According to ML-r2SCAN with HSE06's shift, amorphous In2O3-WO3-GeO2-SiO2 (22.7 mol% In2O3, 20.9 mol% GeO2 and 20.9 mol% SiO2, balance WO3) (remark: a learned potential made the glass; this method failed a lab check) has a refractive index at 633 nm of 1.848. According to ML-r2SCAN with HSE06's shift, amorphous Mg0.92Y0.08O0.62N0.28 (remark: a learned potential made the glass; this method failed a lab check) has a refractive index at 633 nm of 1.947. According to ML-r2SCAN with HSE06's shift, amorphous Hf0.57Si0.37Ba0.06O1.77N0.11 (remark: a learned potential made the glass; this method failed a lab check) has a refractive index at 633 nm of 1.883. At the ML-r2SCAN with HSE06's shift level, amorphous WO3-SiO2-Al2O3-TiO2 (21.6 mol% SiO2, 8.1 mol% Al2O3 and 7.6 mol% TiO2, balance WO3) (remark: a learned potential made the glass; this method failed a lab check) shows a refractive index at 633 nm of 1.775. At the ML-r2SCAN with HSE06's shift level, amorphous TiO2-ZrO2-BaO-Nb2O5 (35.3 mol% ZrO2, 19.3 mol% BaO and 7 mol% Nb2O5, balance TiO2) (remark: a learned potential made the glass; this method failed a lab check) shows a refractive index at 633 nm of 2.139. According to ML-r2SCAN with HSE06's shift, amorphous Fe42Pt29Te29 oxide (remark: a learned potential made the glass; this method failed a lab check) has a refractive index at 633 nm of 2.136. According to ML-r2SCAN with HSE06's shift, amorphous Ti0.79Zr0.21O1.26N0.49 (remark: a learned potential made the glass; this method failed a lab check) has a refractive index at 633 nm of 2.644. According to ML-r2SCAN with HSE06's shift, amorphous Nb53Ti47 oxide (remark: a learned potential made the glass; this method failed a lab check) has a refractive index at 633 nm of 2.295. At the ML-r2SCAN with HSE06's shift level, amorphous HfO2-doped SrO (24 mol% HfO2) (remark: a learned potential made the glass; this method failed a lab check) shows a refractive index at 633 nm of 1.877. According to ML-r2SCAN with HSE06's shift, amorphous Si0.48B0.34Al0.18O0.46N0.85 (remark: a learned potential made the glass; this method failed a lab check) has a refractive index at 633 nm of 1.839. At the ML-r2SCAN with HSE06's shift level, amorphous In2O3-SiO2-SnO2 (13.8 mol% SiO2 and 13.8 mol% SnO2, balance In2O3) (remark: a learned potential made the glass; this method failed a lab check) shows a refractive index at 633 nm of 2.076. At the ML-r2SCAN with HSE06's shift level, amorphous SiO2-ZrO2-Al2O3 (33 mol% ZrO2 and 13.6 mol% Al2O3, balance SiO2) (remark: a learned potential made the glass; this method failed a lab check) shows a refractive index at 633 nm of 1.711.